Formula	Symmetry	Method	G-modulus [GPa]
Mg₃RhIn	C2/m	ML-DFT (r2SCAN)	28.5
CrRh₆Ir	P4/mmm	ML-DFT (r2SCAN)	162
Ba₃Y₄O₉	P6₃22	ML-r2SCAN+U	51
LiCr₂NiSn₂S₆	Pnma	ML-r2SCAN+rVV10	37.2
SrScNi₂	P4/mmm	ML-DFT (r2SCAN)	29.0
magnesium hydride (MgH₂)	Pnma	ML-r2SCAN+U+rVV10	34.1
C18H22N2O10	P-1	ML-r2SCAN+rVV10	7.2
Nb3TaC2P2	Fm-3m	ML-DFT (r2SCAN)	139
Sr5As2O2	Ima2	ML-r2SCAN+rVV10	24.5
Cs₃Hg₂CdF₉	Pmmn	ML-DFT (r2SCAN)	16.1
CuGaBPN4	I-4	ML-DFT (r2SCAN)	149
Cu₃Ag	Cmcm	ML-DFT (r2SCAN)	40.4
Li₂NbO₄	P-1	ML-r2SCAN+rVV10	32.4
Ni₁₂Ag₂₃S₃₁	P1	ML-DFT (PBEsol)	16.7
Mg2Ir5ZnB2	Pnn2	ML-DFT (r2SCAN)	105
Ti₄Sn₂Ir₃Pt	R-3m	ML-DFT (r2SCAN)	60